Nb3Pd in Pm-3n, (221) face
functional: ML-r²SCAN
electron work function: 3.88 eV

Ba3Al4Si2Ag12 in Fmm2, (100) face
functional: ML-r²SCAN
electron work function: 3.61 eV

MgAs3 in P-1, (001) face
functional: ML-r²SCAN
electron work function: 4.32 eV

NdPt2In7 in I4/mmm, (100) face
functional: ML-r2SCAN+rVV10
electron work function: 4.22 eV